Neural-network predictions for materials that may not exist (not calculations).

Calculations on the yttrium tantalate (010) (M′-fergusonite type)/barium (110) interface with ML-r²SCAN+rVV10 (remark: this method failed a lab check) yield a work of separation W_sep of 0.81 J m⁻².
Calculations on the (11-1) surface of CuPdF5 (P1) with ML-r²SCAN+U yield an IP of 8.20 eV.